ML estimates for real and hypothetical materials (not simulated directly):

## MgB5NO7 (C2/m)
ML-DFT-r2SCAN results
m_e*: 0.64 m0

## Sr2Mn2AlF11 (P32)
ML-r2SCAN+U results
m_e*: 0.58 m0

## Cs2Na4Pu3I6Cl12 (C2/m)
ML-r2SCAN+rVV10 results
m_e*: 21.8 m0

## MgBe(SeO4)2 (P-4)
ML-DFT-r2SCAN results
m_e*: 0.68 m0

## TlBa2FeO5 (C2/c)
ML-r2SCAN+U results
m_e*: 0.54 m0

## SiOF2 (P21/c)
ML-r2SCAN+U results
m_e*: 0.60 m0

## Rb2MoO3Se (C2/m)
ML-DFT-r2SCAN results
m_e*: 4.0 m0

## BiInSn2Te5 (Cmc21)
ML-r2SCAN+rVV10 results
m_e*: 0.29 m0

## TaIn3Fe2O10 (C2/m)
ML-HSE06 with spin-orbit coupling where it matters, over all directions results
m_e*: 0.51 m0

## Rb5Ce2Pu3O20 (P21)
ML-DFT-r2SCAN results
m_e*: 19.4 m0

## Rb2MoI5Cl (Fmm2)
ML-r2SCAN+U+rVV10 results
m_e*: 0.94 m0

## KTlPtBr5 (Pm)
ML-r2SCAN+rVV10 results
m_e*: 1.36 m0

## Tl2ZnAsO4 (P21/m)
ML-DFT-r2SCAN results
m_e*: 0.73 m0

## Mg2V5I12Cl2 (P2/m)
ML-r2SCAN+U+rVV10 results
m_e*: 4.3 m0

## InFe3O4(OH)4 (Pm)
ML-HSE06 with spin-orbit coupling where it matters results
m_e*: 5.0 m0

## Sc3In2N5 (P4/nmm)
ML-DFT-r2SCAN results
m_e*: 0.35 m0

## C9H17CoN6 (P-1)
ML-r2SCAN+rVV10 results
m_e*: 13.7 m0

## barium copper tin sulfide (Cm)
ML-DFT-r2SCAN results
m_e*: 0.264 m0

## MnSnO4 (I41md)
ML-r2SCAN+U results
m_e*: 0.84 m0

## Mg3ZnO4 (Cm)
ML-DFT-r2SCAN results
m_e*: 0.35 m0

## C19H24Br2N2O9 (P1)
ML-r2SCAN+rVV10 results
m_e*: 11.4 m0

## Na4CdOF4 (P42/m)
ML-DFT-r2SCAN results
m_e*: 0.52 m0

## Cr2SnSe5 (Pnna)
ML-r2SCAN+rVV10 results
m_e*: 0.73 m0

## SrCr4S7 (P21/c)
ML-DFT-r2SCAN results
m_e*: 3.2 m0

## thermessaite (K2Al(SO4)F3)
ML-DFT-r2SCAN results
m_e*: 0.55 m0

## CrAs3PN7 (Cm)
ML-DFT-r2SCAN results
m_e*: 1.92 m0

## AgWSbO6 (Ima2)
ML-DFT-r2SCAN results
m_e*: 1.44 m0

## CrMo2BO6 (Pnma)
ML-r2SCAN+U+rVV10 results
m_e*: 5.6 m0

## Ca2Pd(SbO4)2 (C2/m)
ML-DFT-r2SCAN results
m_e*: 1.31 m0

## Ge11H14Br2O (P21)
ML-r2SCAN+rVV10 results
m_e*: 1.13 m0

## CaBiS2Br (Cmcm)
ML-DFT-r2SCAN results
m_e*: 0.45 m0

## CdSnCl4 (C2/m)
ML-r2SCAN+U+rVV10 results
m_e*: 0.63 m0